## GaSb/Al0.125Ga0.875As0.9375Sb0.0625 on GaSb(001)
ML-HSE06+SOC results
remark: this method failed a lab check
hole barrier from the first layer into the second: 0.24 eV

## junction between Al0.8125Ga0.1875As0.875Sb0.125 and Ge on GaAs(110)
ML-HSE06+SOC results
remark: this method failed a lab check
hole barrier from the first layer into the second: -0.85 eV

## junction between Al0.4375In0.5625As and Ge0.375Si0.625 on MgS0.1875Se0.8125(110)
ML-HSE06+SOC results
remark: this method failed a lab check
hole barrier from the first layer into the second: -0.48 eV

## GaSb/In0.9375Al0.0625As0.8125P0.1875 on GaSb(001)
ML-HSE06+SOC results
remark: this method failed a lab check
hole barrier from the first layer into the second: 0.61 eV